In place of calculations or measurements, all entries below give a machine-learned model's estimate of what the named method would yield. Some random noise has been added.

With the ML-predicted r2SCAN meta-GGA functional, the segregation energy per atom (most stable interface position minus a position inside the semiconductor) for N on the Si sublattice at the interface that Si (110) forms with Gd₃Si₅ (AlB2 type with ordered vacancies) (remark: an idealized interface) works out to about -3.0 eV.
Question: For a vacant site bordered by three Al in substitutional positions in diamond-cubic germanium (Fd-3m) with a single Ti interstitial attached (remark: all defects neutral), what is the stepwise interstitial binding energy in ML-predicted HSE06 hybrid DFT? Answer: about 2.51 eV.
We consider the Ag interstitial at the interface of Si (100) with an overlayer of a-Si₀.₉Ge₀.₁O₂ (remark: an idealized interface; a learned potential made the glass), for which the ML-predicted r2SCAN meta-GGA dopant segregation energy (best interface site relative to the semiconductor interior, negative if the interface is preferred) is -2.6 eV.
Entry for a single vanadium interstitial located at the SiGe (100)/EuSi₂ (ThSi2 type) boundary (remark: an idealized interface): ML-predicted r2SCAN meta-GGA segregation energy (energy change on moving the dopant from inside the semiconductor to its most stable interface site) = -2.8 eV.
Note that the ML-predicted HSE06 hybrid DFT E_bind (neutral pair from neutral constituents, > 0 is attractive) for the Feᵢ-Liᵢ associate in zinc-blende GeSi (an ordered alloy) is 1.10 eV.
The short answer is that the ML-predicted r2SCAN meta-GGA relaxed separation work (lower of the values for leaving the impurity on the film or on the substrate) for an interface holding F at 0.85 monolayer coverage between In (101) and Ta-terminated Ta₂N (0001) (remark: not checked against measurements) is 0.5 J/m2.
Evaluating the segregation energy (minimum dopant energy over interface sites minus its energy within the semiconductor) for the BaGe₆ (relaxed from COD 4341768)/Si (100) interface with the Al_i defect (remark: an idealized interface) with ML-predicted r2SCAN meta-GGA gives about -2.88 eV.
Modelling the Ag (111)/PdCoO₂ (01-12) boundary decorated with 7.0 atoms/nm² of Mn (remark: not checked against measurements) with ML-predicted r2SCAN meta-GGA, one finds that the interfacial work of separation (both surfaces relaxed, impurity retained by the one that binds it more strongly) is 1.7 J/m2.
The ML-predicted r2SCAN meta-GGA functional places the relaxed film-substrate work of separation for an overlayer of Pt (001) on SrHfO₃ (001) with 7.4e14 Mn atoms per square centimetre at the buried interface (remark: not checked against measurements) at 1.3 J/m2.
Using ML-predicted r2SCAN meta-GGA, we find that the segregation energy for an extra N atom between lattice sites at the junction of VN (rock salt) and Si (100) (remark: an idealized interface) is -2.46 eV.
For Pt (111) deposited over Al at 0.85 monolayer coverage on rutile-structured GeO₂ (101) (remark: this method failed a lab check: a work of adhesion's change between two substrates), the relaxed work of separation (cost per unit area of detaching the film, with the impurity on the more favourable face) expected from ML-predicted r²SCAN+rVV10 is about 3.6 J/m2.
The ML-predicted r2SCAN meta-GGA prediction for the interfacial dopant segregation energy of one As atom in place of a host Si atom located at the SiGe (100)/Pt (fcc) boundary (remark: an idealized interface) is -1.3 eV.
Note that the ML-predicted HSE06 hybrid DFT binding energy (separated minus paired, all defects neutral) for the nearest-neighbour pair of Ag at a site normally held by Mo and a vacancy left by a missing S atom in 1L-MoS₂ is about 2.7 eV.
